Estimated by a model fitted to DFT

{"compound": "orthorhombic Si2N2O", "space_group": "Cmc21, No. 36", "system": "C diffusing interstitially, orthorhombic, 2+ charge state", "method": "ML-estimated DFT-HSE06", "migration barrier [eV]": 1.47}
{"compound": "CoSi2", "space_group": "Fm-3m", "system": "Ca migration by the vacancy mechanism, fluorite-type, on Si's site, paired with a vacancy of Si", "method": "ML-DFT-r2SCAN", "migration barrier [eV]": 2.27}
{"compound": "HfZrO4", "space_group": "Pc", "system": "Cu migration by the interstitial mechanism, ordered ferroelectric, charge -1", "method": "estimated DFT-r2SCAN", "migration barrier [eV]": 0.91}
{"compound": "SiO2", "space_group": "P3221", "system": "Br migration by the interstitial mechanism, α-quartz, charge +3", "method": "ML-estimated DFT-r2SCAN", "migration barrier [eV]": 0.67}
{"compound": "cubic Sc2O3", "space_group": "Ia-3, No. 206", "system": "Sn diffusing interstitially, bixbyite, neutral charge state", "method": "estimated DFT-r2SCAN", "migration barrier [eV]": 1.18}
{"compound": "cubic GaP", "space_group": "F-43m, No. 216", "system": "Se diffusing interstitially, zinc-blende, neutral charge state", "method": "ML-predicted DFT-r2SCAN", "migration barrier [eV]": 1}
{"compound": "SnO", "space_group": "P4/nmm", "system": "Cr migration by the interstitial mechanism, tetragonal, charge +3", "method": "ML-predicted DFT-HSE06", "migration barrier [eV]": 0.97}
{"compound": "NiSi2", "space_group": "Fm-3m", "system": "Ag migration by the vacancy mechanism, fluorite-type, on Ni's site, paired with a vacancy of Ni", "method": "ML-predicted DFT-r2SCAN", "migration barrier [eV]": 3.39}
{"compound": "hexagonal SiC", "space_group": "P63mc, No. 186", "system": "As diffusing interstitially, 4H, 1+ charge state", "method": "ML-predicted DFT-r2SCAN", "migration barrier [eV]": 2.44}
{"compound": "HfO2", "space_group": "P21/c", "system": "vanadium migration by the interstitial mechanism, monoclinic, charge +2", "method": "ML-DFT-r2SCAN", "migration barrier [eV]": 2.99}
{"compound": "orthorhombic YF3", "space_group": "Pnma, No. 62", "system": "S diffusing interstitially, orthorhombic, neutral charge state", "method": "surrogate DFT-r2SCAN", "migration barrier [eV]": 0.59}
{"compound": "cubic BAs", "space_group": "F-43m, No. 216", "system": "Ni diffusing interstitially, zinc-blende, 2+ charge state", "method": "surrogate DFT-r2SCAN", "migration barrier [eV]": 1.74}
{"compound": "ZnO", "space_group": "P63mc", "system": "Pt migration by the interstitial mechanism, wurtzite, charge +2", "method": "surrogate DFT-HSE06", "migration barrier [eV]": 1.31}
{"compound": "tetragonal HfSiO4", "space_group": "I41/amd, No. 141", "system": "W diffusing interstitially, zircon-type, neutral charge state", "method": "ML-estimated DFT-r2SCAN", "migration barrier [eV]": 1.25}
{"compound": "Al2O3", "space_group": "R-3c", "system": "Mo migration by the interstitial mechanism, corundum, charge +1", "method": "ML-predicted DFT-r2SCAN", "migration barrier [eV]": 3.01}
{"compound": "trigonal La2O3", "space_group": "P-3m1, No. 164", "system": "migration of the P_{O}–V_{O} pair, hexagonal, 1+ charge state", "method": "ML-DFT-r2SCAN", "migration barrier [eV]": 1.51}